## junction between La$_{0.5}$Bi$_{0.5}$Lu$_{0.5}$Y$_{0.5}$O$_{3}$ and BaSnO$_{3}$, pseudomorphic on PbHfO$_{3}$(001)
an ML model of a dielectric-dependent hybrid + spin-orbit coupling results
remark: this method failed a lab check
electron barrier from the first layer into the second: -2.44 eV

## junction between K$_{0.5}$Na$_{0.5}$Ta$_{0.75}$Nb$_{0.25}$O$_{3}$ and Sr$_{0.5}$Pb$_{0.5}$Sn$_{0.5}$Ti$_{0.5}$O$_{3}$, pseudomorphic on Sr$_{0.5}$Pb$_{0.5}$Hf$_{0.5}$Sn$_{0.5}$O$_{3}$(001)
an ML model of a dielectric-dependent hybrid + spin-orbit coupling results
remark: this method failed a lab check
electron barrier from the first layer into the second: 0.92 eV